Estimates for ideal, clean interfaces

According to estimated r2SCAN+rVV10, rhombohedral RbSmSe2(10-14) covered by fcc Co(110) (remark: this method failed a lab check: work of separation) has an ideal work of separation of 1.4 J/m^2. At the estimated r2SCAN+rVV10 level, cubic ScPd3(110) covered by orthorhombic V3B4(110) shows an ideal work of separation of 3.6 J/m^2. According to estimated r2SCAN+rVV10, NaCl-type LaBi(100) covered by cubic Pd13Te3(100) has an ideal work of separation of 2.2 J/m^2. At the estimated r2SCAN+rVV10 level, Tl(0001) on SiC(110) (zinc blende structure) (remark: this method failed its lab check) shows an ideal work of separation of 1.2 J/m^2. According to estimated r2SCAN+rVV10, the Os(0001)/Ti-terminated aluminium diboride-type TiB2(0001) interface (remark: this method has passed no lab check, and failed one on pairs that react) has an ideal work of separation of 6 J/m^2. According to estimated r2SCAN+rVV10, orthorhombic Ca2SnO4(101) covered by cubic TaC(100) (remark: this method failed a lab check: work of separation) has an ideal work of separation of 1.3 J/m^2. According to estimated r2SCAN+rVV10, I4/mcm W2B(101) on Fm-3m AgCl(100) (remark: this method failed a lab check: work of separation) has an ideal work of separation of 1.7 J/m^2. According to estimated r2SCAN+rVV10, orthorhombic Ir2Si(100) covered by body-centered tetragonal In(101) has an ideal work of separation of 3.3 J/m^2. At the estimated r2SCAN+rVV10 level, the Be(0001)/Sn-terminated orthorhombic perovskite-type SrSnO3(010) interface (remark: this method failed a lab check: a work of adhesion's change between two substrates) shows an ideal work of separation of 2.4 J/m^2. At the estimated r2SCAN+rVV10 level, I41/a SrAu2O4(112) on Pa-3 MgSe2(110) shows an ideal work of separation of 1.9 J/m^2. At the estimated r2SCAN+rVV10 level, P4/mmm FePt(100) on P63/mmc Ru(10-10) shows an ideal work of separation of 4.4 J/m^2. According to estimated r2SCAN+rVV10, tetragonal MoSi2(001) covered by fluorite-type DyH2(110) has an ideal work of separation of 2.1 J/m^2. According to estimated r2SCAN+rVV10, trigonal MgCl2(0001) covered by hexagonal TiB2(10-11) (remark: this method failed a lab check: work of separation) has an ideal work of separation of 0.4 J/m^2. According to estimated r2SCAN+rVV10, antifluorite Be2C(111) covered by cubic TbHg(100) (remark: this method failed a lab check: work of separation) has an ideal work of separation of 1.7 J/m^2. According to estimated r2SCAN+rVV10, CsCl-type PrHg(110) covered by trigonal ZrTe2(0001) has an ideal work of separation of 1.2 J/m^2. At the estimated r2SCAN+rVV10 level, tetragonal Sr4As2O(101) covered by orthorhombic NiSi(001) (remark: this method failed a lab check: work of separation) shows an ideal work of separation of 1.3 J/m^2. At the estimated r2SCAN+rVV10 level, the Pt3Sn(111)/valentinite-type Sb2O3(100) interface (remark: this method failed a lab check: a work of adhesion's change between two substrates) shows an ideal work of separation of 0.7 J/m^2. At the estimated r2SCAN+rVV10 level, cubic Ge(100) covered by orthorhombic Pb2OClF(010) shows an ideal work of separation of 0.7 J/m^2. At the estimated r2SCAN+rVV10 level, bcc Li(100) covered by tetragonal Zr3Te(100) shows an ideal work of separation of 1.6 J/m^2. According to estimated r2SCAN+rVV10, anti-bixbyite Mg3P2(110) covered by bcc Li(110) (remark: this method failed a lab check: work of separation) has an ideal work of separation of 1.2 J/m^2. According to estimated r2SCAN+rVV10, orthorhombic SrSn(001) covered by cubic SrMg(111) has an ideal work of separation of 1.2 J/m^2. At the estimated r2SCAN+rVV10 level, Cr(110) on B-ended NbB2(0001) (aluminium diboride structure) (remark: this method has passed no lab check, and failed one on pairs that react) shows an ideal work of separation of 4.9 J/m^2. At the estimated r2SCAN+rVV10 level, hexagonal Y5Ge3(10-10) covered by cubic TaN(100) shows an ideal work of separation of 2.3 J/m^2. At the estimated r2SCAN+rVV10 level, tetragonal VNi3(001) covered by cubic HfN(100) shows an ideal work of separation of 3.4 J/m^2. According to estimated r2SCAN+rVV10, MoSi2-type TaNi2(110) covered by ZrSi2-type HfGe2(010) has an ideal work of separation of 3.9 J/m^2. According to estimated r2SCAN+rVV10, P4/mmm CoPt(001) on P-3m1 Co2AlSi2(01-11) has an ideal work of separation of 4.6 J/m^2. According to estimated r2SCAN+rVV10, cubic ZrO2(111) covered by orthorhombic PdF4(100) has an ideal work of separation of 1.7 J/m^2. At the estimated r2SCAN+rVV10 level, Fm-3m NiSi2(110) on Cmce Ga(001) shows an ideal work of separation of 1.6 J/m^2. According to estimated r2SCAN+rVV10, Pm-3n W(100) on P4/mmm MnAl(001) has an ideal work of separation of 5.1 J/m^2. According to estimated r2SCAN+rVV10, cubic Ge(111) covered by tetragonal Nb3B2(111) (remark: this method failed a lab check: work of separation) has an ideal work of separation of 3 J/m^2. According to estimated r2SCAN+rVV10, SiO2(001) [P41212] covered by cubic K2PdCl6(111) has an ideal work of separation of 0.9 J/m^2. At the estimated r2SCAN+rVV10 level, cubic SrF2(111) covered by trigonal Ag2F(10-10) (remark: this method failed a lab check: work of separation) shows an ideal work of separation of 0.5 J/m^2.